SrLaZrTaO4N2 (P21); ML-r2SCAN (remark: without LO-TO splitting); top zone-centre optical mode: 888 cm⁻¹
amorphous gallium-germanium-antimony (12 at.% Ga, 77 at.% Ge and 11 at.% Sb); an ML model of a learned potential; mass density: 5.0 g/cm^3
Rb2CdO2 (I4/mmm), N on the O site; ML-DD-RSH-CAM (remark: further charges may be stable); ε(+/0) − E_v: 2.3 eV
Dy2ZnS4 (Pnma), interstitial Dy, in the growth that favours it most; ML-r²SCAN with HSE06 band edges (remark: further charges may be stable); midgap formation energy: 0.8 eV
monolayer SnS2 on Os(0001); ML-r²SCAN+rVV10; unrelaxed work of adhesion: 5.9 J/m^2
MgGaCrO4 (Imma); ML-r2SCAN; ε_∞ (r2SCAN): 3.9
MoPd6Au (P4/mmm); ML-r2SCAN; estimated electronic band gap: 0.0 eV
(112) MnRuGa2 surface (I4/mmm); ML-r²SCAN+rVV10; E_vac − E_F: 4.7 eV
Nb3Si2 (100)/Ba2ZnO3 (010) Schottky contact; ML-r²SCAN+rVV10 with HSE06 band edges (remark: this method failed a lab check); electron Schottky barrier: 1.1 eV
Sc3In(SbO4)4 (P-4m2), neutral O vacancy, under oxygen-rich conditions; ML-r2SCAN; formation enthalpy: 3.4 eV
W2Mo5Re4RuSe2 (P4/mmm); ML-PBEsol; ΔH_f: -0.1 eV per atom
Nd2CoC (Immm); ML-r2SCAN; G-modulus: 27 GPa
(310) Ni4SnBi2 surface (I-42d); ML-PBEsol; specific surface energy: 1.0 J/m^2
amorphous Ti34Te24Hf23Y19 oxide; ML-r²SCAN+rVV10 (remark: a learned potential made the glass); Young modulus: 97 GPa
NbIn9Sb2 (Pm); ML-r2SCAN; bulk resistivity at room temperature: 65 μΩ cm
ZnS (R3m), Al on Zn's site, in the growth that favours it most; ML-r²SCAN with HSE06 band edges (remark: further charges may be stable); midgap formation energy: -0.3 eV